Machine-learning estimates, not calculations

Compound  Space group  System  Functional  Migration barrier [eV]
HfSiO4  I41/amd  W migration by the interstitial mechanism, zircon-type, charge 0  ML-estimated r²SCAN  1.15
TiN  -  diffusion of nitrogen-site niobium via nitrogen vacancies  estimated r²SCAN  3.79
GaP  F-43m  N migration by the vacancy mechanism, zinc-blende, on P's site, paired with a vacancy of P, charge -3  ML-estimated r²SCAN  2.79
4H-SiC  -  diffusion of silicon-site iodine via silicon vacancies, 1+ charge state  estimated r²SCAN  5.6
GaAs  -  nickel interstitial migration, 2+ charge state  ML-estimated HSE06  0.66
CdTe  -  carbon interstitial migration, 2+ charge state  ML-estimated HSE06  0.91
β-Si₃N₄  -  tantalum interstitial migration, 1+ charge state  ML-estimated HSE06  1.04
Ge  -  carbon interstitial migration, 2+ charge state  ML-predicted r²SCAN  0.65
InP  F-43m  Ge migration by the interstitial mechanism, zinc-blende, charge +4  surrogate r²SCAN  1.92
bixbyite Sc₂O₃  -  cobalt interstitial migration, 2+ charge state  estimated r²SCAN  1.35
monoclinic HfO₂  -  vanadium interstitial migration, 2+ charge state  ML-r²SCAN  2.87
hexagonal La₂O₃  -  zirconium interstitial migration, 4+ charge state  surrogate r²SCAN  1.68
zircon-type ZrSiO₄  -  bromine interstitial migration, 3+ charge state  ML-estimated r²SCAN  1.07
AlAs  -  phosphorus interstitial migration, 1+ charge state  ML-r²SCAN  0.84
ZnSe  -  iron interstitial migration, 3+ charge state  ML-estimated r²SCAN  0.86
Ag  -  diffusion of silver-site sulfur via silver vacancies  ML-predicted r²SCAN  0.69
monoclinic ZrO₂  -  zinc interstitial migration, 2+ charge state  ML-estimated HSE06  2.11
ZnTe  -  diffusion of tellurium-site iodine via tellurium vacancies, 2+ charge state  ML-r²SCAN  1.75
α-quartz GeO₂  -  boron interstitial migration, 1- charge state  surrogate HSE06  2.08
ordered crystalline InGaZnO₄  -  aluminum interstitial migration, 1+ charge state  ML-predicted HSE06  1.23
rutile TiO₂  -  palladium interstitial migration, 3+ charge state  ML-predicted r²SCAN  1.22
zinc-blende BAs  -  diffusion of boron-site strontium via boron vacancies, 2- charge state  ML-estimated r²SCAN  3.66
fluorite-type NiSi₂  -  diffusion of nickel-site nitrogen via nickel vacancies  ML-predicted r²SCAN  2.97
AlN  -  gallium interstitial migration, 1- charge state  ML-predicted r²SCAN  1.47
fluorite-type CaF₂  -  nickel interstitial migration, 1+ charge state  ML-r²SCAN  1.74
θ-Al₂O₃  -  gold interstitial migration, 3+ charge state  ML-estimated r²SCAN  1.15